{"compound": "orthorhombic Sr₅Al₂Sb₆", "space_group": "Pbam", "system": "vacant aluminum site (Va(Al))", "method": "ML-r²SCAN+rVV10 with HSE06 band edges", "remark": "further charges may be stable", "transition level above valence band (+1/0) [eV]": 0.22}
{"compound": "SrAl2Ga5", "space_group": "Immm", "method": "ML-r2SCAN", "plasma frequency [eV]": 5.67}
{"compound": "triclinic Sr₁₄Al₁₈ZnO₄₂", "space_group": "P1", "system": "absolute temperature 300 K", "method": "ML-r2SCAN", "isotopically pure lattice thermal conductivity [W/(m K)]": 1.99}
{"compound": "monolayer WS₂/In (101)", "method": "ML-r²SCAN+rVV10", "unrelaxed work of separation [J/m²]": 0.40}
{"compound": "amorphous W96La4 oxynitride with 59% N", "method": "ML-r²SCAN+rVV10", "remark": "a learned potential made the glass", "density [g/cm³]": 8.49}
{"compound": "orthorhombic BaTi₂ZnGe₆O₁₈(100) surface", "space_group": "P222", "method": "ML-r2SCAN", "ionization energy [eV]": 6.97}
{"compound": "Ca5Ag2N4", "space_group": "P4/ncc", "method": "ML-r2SCAN", "static dielectric constant": 14.2}
{"compound": "LuGa3(SmO3)4", "space_group": "R32", "method": "ML-r²SCAN+rVV10, averaged at 300 K", "mean hole mass [mₑ]": 2.39}
{"compound": "monoclinic Ti₈NiSn₂", "space_group": "C2/m", "system": "interchange of one Ti atom and one Sn atom, charge: 0", "method": "ML-r2SCAN", "energy to exchange two nearby atoms [eV]": 1.17}
{"compound": "orthorhombic terbium(III) selenide (Tb₂Se₃)", "space_group": "Pnma", "system": "vacant terbium site (Va(Tb)), optimal growth conditions for forming the defect", "method": "ML-r²SCAN with HSE06 band edges", "remark": "further charges may be stable", "formation energy with Fermi level in mid gap [eV]": 1.70}
{"compound": "Y5Sn3", "space_group": "P63/mcm", "system": "(10-12) surface", "method": "ML-LDA", "work function [eV]": 3.76}
{"compound": "P6/mmm BaAg5(10-10) on P42/mnm IrO2(110)", "method": "ML-r²SCAN+rVV10", "remark": "this method failed a lab check", "work of separation [J/m²]": 2.53}
{"compound": "Co8Si", "space_group": "I4/mmm", "method": "ML-r2SCAN", "formation energy [eV per atom]": -0.06}
{"compound": "tetragonal CuSc₂O₄(110) surface", "space_group": "I4₁/amd", "method": "ML-r²SCAN+U+rVV10", "ionization energy [eV]": 5.71}
{"compound": "rhombohedral ScZrTaB₆", "space_group": "R3m", "method": "ML-r2SCAN", "phonon-limited resistivity at 300 K [μΩ cm]": 7.6}
{"compound": "orthorhombic BaCuSn₂(110) surface", "space_group": "Cmcm", "method": "ML-RPBE", "adsorption energy of H by RPBE [eV]": 0.03}
{"compound": "Au5Sn on diamond(001)", "method": "ML-r²SCAN with HSE06 band edges", "remark": "this method failed a lab check", "electron barrier [eV]": 4.43}
{"compound": "InₓAl₁₋ₓP (x = 0.875)/Zn₀.₁₂₅Cd₀.₂₅Mg₀.₆₂₅Se heterojunction grown on InAs₀.₅₆₂₅P₀.₄₃₇₅(001)", "method": "ML-HSE06 with spin–orbit coupling", "remark": "this method failed a lab check", "electron barrier from the first layer into the second [eV]": 0.30}
{"compound": "β-Al0.5In0.25Ga1.25O3/β-Al1.5In0.25Ga0.25O3 on β-Al0.25Ga1.75O3(001)", "method": "an ML model of a dielectric-dependent hybrid with spin–orbit coupling", "remark": "this method failed a lab check", "electron barrier from the first layer into the second [eV]": 0.69}
{"compound": "monoclinic Ag₂Al₂SeS₃", "space_group": "C2", "system": "neutral vacant sulfur site (Va(S)), S-rich limit", "method": "ML-r2SCAN", "formation energy [eV]": 2.98}
{"compound": "P63mc CdBr2(0001) [4H polytype] on P42/mnm MgF2(100)", "method": "ML-r²SCAN+rVV10", "remark": "this method failed a lab check", "work of separation [J/m²]": 0.14}
{"compound": "monolayer WSSe (Se side down)/Fe (110)", "method": "ML-r²SCAN+rVV10", "unrelaxed work of separation [J/m²]": 1.19}
{"compound": "Sc2ZnO4", "space_group": "Pnma", "system": "Mg on Sc's site, in the growth that favours it most", "method": "ML-r²SCAN with HSE06 band edges", "remark": "further charges may be stable", "formation energy with Fermi level in mid gap [eV]": -0.03}
{"compound": "Mn4Sc", "space_group": "I4/m", "method": "ML-r2SCAN", "shear modulus [GPa]": 44.2}
{"compound": "BaPtS2", "space_group": "Cmcm", "method": "ML-r²SCAN+rVV10", "hole mass [m_e]": 1.03}
{"compound": "hexagonal actinium trichloride (AcCl₃)", "space_group": "P6₃/m", "system": "sulfur dopant on a chlorine site (S(Cl))", "method": "ML-DD-RSH-CAM", "remark": "further charges may be stable", "transition level above valence band (+1/0) [eV]": 2.97}
{"compound": "hexagonal ScFS", "space_group": "P6̄m2", "method": "ML-HSE06", "estimated band gap [eV]": 2.75}
{"compound": "amorphous SiO₂-ZnO-Ta₂O₅ (38.5 mol% ZnO and 7 mol% Ta₂O₅, balance SiO₂)", "method": "ML-r2SCAN", "remark": "a learned potential made the glass", "static dielectric constant": 7.7}
{"compound": "monoclinic In₂C₂O₄", "space_group": "P2₁/c", "method": "ML-HSE06, on the structure from r²SCAN", "electronic permittivity in HSE06": 4.16}
{"compound": "tetragonal SrMg₃TiN₄", "space_group": "I4₁/a", "system": "nickel dopant on a magnesium site (Ni(Mg))", "method": "ML-HSE06", "remark": "further charges may be stable", "transition level above valence band (0/-1) [eV]": 2.33}
{"compound": "amorphous As₁₀Si₇₄Te₁₆", "method": "ML-r²SCAN with HSE06's shift", "remark": "a learned potential made the glass; this method failed a lab check", "estimated Tauc gap [eV]": 1.08}
{"compound": "Ca₂SiO₄ (010) (Pnma) on Rh₂O₃ (001) (Pbcn)", "method": "ML-r²SCAN+rVV10", "remark": "this method failed a lab check", "work of separation [J/m²]": 1.69}